Task: estimate the ML model of a dielectric-dependent hybrid+SOC result for KTaO3/Ba0.5Sr0.5TiO3 on KTaO3(001) (remark: this method failed a lab check).
Answer: conduction-band edge of the second layer above that of the first layer -0.1 eV

Q: What does an ML model of a dielectric-dependent hybrid+SOC give for the β-Al0.75In0.25GaO3/β-Al0.75In0.5Ga0.75O3 heterojunction on a (010) β-Ga2O3 substrate (remark: this method failed a lab check)?
A: The conduction-band edge of the second layer above that of the first layer is -0.6 eV.

Q: What does an ML model of a dielectric-dependent hybrid+SOC give for the BiAl0.75Sc0.25O3/LaAl0.75Y0.25O3 heterojunction on a (001) NdGaO3 substrate (remark: this method failed a lab check)?
A: The conduction-band edge of the second layer above that of the first layer is 2.3 eV.

Task: estimate the ML model of a dielectric-dependent hybrid+SOC result for the β-Al0.25In0.25Ga1.5O3/β-(In0.125Ga0.875)2O3 heterojunction on a (010) β-Al0.25Ga1.75O3 substrate (remark: this method failed a lab check).
Answer: conduction-band edge of the second layer above that of the first layer -0.2 eV

Task: estimate the ML model of a dielectric-dependent hybrid+SOC result for the β-Al1.25In0.25Ga0.5O3/β-(Al0.625Ga0.375)2O3 heterojunction on a (−201) β-AlGaO3 substrate (remark: this method failed a lab check).
Answer: conduction-band edge of the second layer above that of the first layer 0.3 eV

Task: estimate the ML model of a dielectric-dependent hybrid+SOC result for the β-Al1.25In0.25Ga0.5O3/β-(Al0.625Ga0.375)2O3 heterojunction on a (001) β-Al0.75Ga1.25O3 substrate (remark: this method failed a lab check).
Answer: conduction-band edge of the second layer above that of the first layer 0.5 eV

Task: estimate the ML model of a dielectric-dependent hybrid+SOC result for the β-(In0.25Ga0.75)2O3/β-AlGaO3 heterojunction on a (001) β-Al1.5In0.5O3 substrate (remark: this method failed a lab check).
Answer: conduction-band edge of the second layer above that of the first layer 1.2 eV

Task: estimate the ML model of a dielectric-dependent hybrid+SOC result for Y0.5Bi0.5ScO3/NaNbO3 on YLuO3(001) (remark: this method failed a lab check).
Answer: conduction-band edge of the second layer above that of the first layer -1.7 eV